Approximate values from a learned model for materials that may not exist (not calculations)

## B₄O₃Cl₉ [No. 1]
ML-r2SCAN+U results
bulk modulus: 8.0 GPa

## ErS/H-terminated diamond (111) interface
ML-r2SCAN with HSE06 band edges results
remark: this method failed a lab check; 4f levels left out
electron barrier: 4.32 eV

## double-layer SnAsO₃H
ML-r2SCAN+rVV10 results
remark: this method failed a lab check
work of separation: 0.337 J/m²

## 1L α-In₂Se₃ (tetrahedral In down)/Cu (100) interface
ML-r2SCAN+rVV10 results
unrelaxed work of separation: 0.85 J/m²